Surrogate-model predictions

- hexagonal La2O3 (P-3m1), P on La's site next to interstitial Cl: surrogate HSE06 hybrid DFT (remark: shallow levels aren't counted) transition level above valence band (+3/+1) 2.14 eV
- 4H-SiC (P63mc), La-on-Si substitution complexed with an Al-on-Si substitution: estimated HSE06 hybrid DFT (remark: shallow levels aren't counted) transition level above valence band (0/-1) 0.86 eV
- zircon-type ZrSiO4, Mn interstitial complexed with a Cu interstitial: ML-predicted HSE06 hybrid DFT (remark: shallow levels aren't counted) transition level above valence band (-1/-2) 6.11 eV
- CaF2 (Fm-3m), O-on-F substitution complexed with a C-on-Ca substitution: estimated HSE06 hybrid DFT (remark: shallow levels aren't counted) transition level above valence band (-4/-5) 8.57 eV
- monoclinic HfO2 (P21/c), F interstitial complexed with a Cu interstitial: ML-estimated HSE06 hybrid DFT (remark: shallow levels aren't counted) transition level above valence band (+2/+1) 0.99 eV
- wurtzite AlN (P63mc), Hf on Al's site next to interstitial Mn: ML-predicted HSE06 hybrid DFT (remark: shallow levels aren't counted) transition level above valence band (+1/0) 4.48 eV
- 2H-WSe2 (P63/mmc), Ni interstitial complexed with a Ga-on-W substitution: ML-HSE06 hybrid DFT (remark: shallow levels aren't counted) transition level above valence band (+1/0) 0.03 eV
- diamond-cubic Ge (Fd-3m), Al on Ge's site next to Pd on Ge's site: ML-predicted HSE06 hybrid DFT (remark: shallow levels aren't counted) transition level above valence band (0/-1) 0.26 eV
- quartz-type GeO2, F interstitial complexed with a Sr-on-Ge substitution: ML-HSE06 hybrid DFT (remark: shallow levels aren't counted) transition level above valence band (0/-1) 1.85 eV
- monoclinic ZrO2 (P21/c), P on O's site next to interstitial Cu: ML-HSE06 hybrid DFT (remark: shallow levels aren't counted) transition level above valence band (+4/+1) 2.21 eV
- HfSiO4 (I41/amd), Zn-on-Hf substitution complexed with an Y-on-Si substitution: ML-predicted HSE06 hybrid DFT (remark: shallow levels aren't counted) transition level above valence band (-2/-3) 2.35 eV
- hexagonal BN, Sc-on-B substitution complexed with an Ag-on-B substitution: estimated HSE06 hybrid DFT (remark: shallow levels aren't counted) transition level above valence band (+1/0) 0.57 eV